# Output of a DFT surrogate for real and hypothetical materials

* K2Mn7WBr4F20 (Fmmm): ML-r²SCAN+U+rVV10 E(next same-spin CB) − E(lowest CB) 0.70 eV
* BaRa2Co3I4Cl8 (P4/n): ML-r²SCAN+U+rVV10 E(next same-spin CB) − E(lowest CB) 0.01 eV
* RbNi₅F₈ (P1): ML-r2SCAN E(next same-spin CB) − E(lowest CB) 0.13 eV
* CsLuUS5 (Cmcm): ML-r²SCAN+rVV10 E(next same-spin CB) − E(lowest CB) 0.03 eV
* La2CoTiO6 (C2/m): ML-r²SCAN+U E(next same-spin CB) − E(lowest CB) 0.12 eV
* Ba₅Cr₂Sb₂Te₄S₈ (P2): ML-r²SCAN+rVV10 E(next same-spin CB) − E(lowest CB) 0.03 eV
* Rb₂Cu₃F₈ (C2/m): ML-r2SCAN E(next same-spin CB) − E(lowest CB) 0.03 eV
* B8H8N6NiPt2 (P21/c): ML-r²SCAN+rVV10 E(next same-spin CB) − E(lowest CB) 0.04 eV
* K₂OsBr₄F₂ (I4/mmm): ML-r²SCAN+rVV10 E(next same-spin CB) − E(lowest CB) 0.02 eV
* BaY₄Cu₅O₁₂ (P4/m): ML-r2SCAN E(next same-spin CB) − E(lowest CB) 0.03 eV
* Ta₁₃MnFe₃Ni₄O₄₂ (Cm): ML-r²SCAN+U E(next same-spin CB) − E(lowest CB) 0.07 eV
* Mg2Fe2Tc2O9 (P-3c1): ML-r2SCAN E(next same-spin CB) − E(lowest CB) 0.01 eV